Machine-learning estimates, not calculations

ML-estimated HSE06 run on SiC (space group P63mc), lutetium hopping via vacancies, 4H, on Si's site, paired with a vacancy of Si, charge +1 finished: migration enthalpy = 6.48 eV
ML-HSE06 run on sinoite (Si2N2O), Ca on Si's site next to Ga on Si's site finished: energy released by the reaction Ca_Si(0) + Ga_Si(-1) → Ca_Si–Ga_Si(-1) = 0.45 eV
ML-estimated HSE06 run on monoclinic HfO2 (space group P21/c), Ta_Hf-W_Hf pair (remark: shallow levels aren't counted) finished: transition level above valence band (0/-1) = 4.85 eV
ML-predicted HSE06 run on β-Ga2O3, Sn replacing a Ga atom beside Na at a Ga site finished: neutral-state association energy = 3.57 eV
ML-estimated HSE06 run on monoclinic ZrO2 (space group P21/c), K on the Zr sublattice directly beside Li occupying one Zr site finished: stabilization energy of the pair in K_Zr(-1) + Li_Zr(0) → K_Zr–Li_Zr(-1) = 2.17 eV
ML-predicted HSE06 run on zircon-type HfSiO4, Co atom at an interstitial site beside Ag at a Hf site finished: binding energy, neutral complex from neutral partners = 9.25 eV
ML-estimated HSE06 run on α-Al2O3 (space group R-3c), Li in place of one Al atom paired with a Sb atom occupying an Al site finished: complex binding energy for total charge -2 = 0.33 eV
estimated HSE06 run on rutile TiO2, N on the O site beside a F_O substitution (remark: shallow levels aren't counted) finished: ε(+8/+6) above the valence band maximum = 0.48 eV
estimated HSE06 run on wurtzite GaN, C_N-N_i complex finished: charge-neutral pair binding energy = 2.59 eV
ML-predicted HSE06 run on ZrSiO4 (space group I41/amd), C(O) diffusing via V(O) carrying total charge 0, zircon-type finished: migration barrier = 2.25 eV
estimated HSE06 run on diamond cubic Si (space group Fd-3m), interstitial Fe paired with a N atom at an interstitial site (remark: shallow levels aren't counted) finished: thermodynamic +1/0 level above the valence band = 0.55 eV
estimated HSE06 run on SnO (space group P4/nmm), hafnium migration by the interstitial mechanism, tetragonal, charge +1 finished: energy barrier for diffusion (excluding formation) = 1.34 eV
ML-estimated HSE06 run on CdTe (space group F-43m), diffusing N interstitials carrying total charge -3, zinc-blende finished: diffusion barrier = 1.34 eV
ML-predicted HSE06 run on rhombohedral LaAlO3 (space group R-3c), nearest-neighbor pair of antimony replacing a lanthanum atom and gallium replacing an aluminum atom finished: binding energy (attraction positive) for Ga_Al(0) + Sb_La(0) → Ga_Al–Sb_La(0) = 0.08 eV
estimated r2SCAN run on GaAs, O substituting As and migrating via a As vacancy in the -2 charge state, zinc-blende finished: activation energy for migration = 2.64 eV
surrogate HSE06 run on zinc-blende BAs, Cl on As's site next to a vacancy of B finished: binding energy of the pair in charge state +1 = 2.63 eV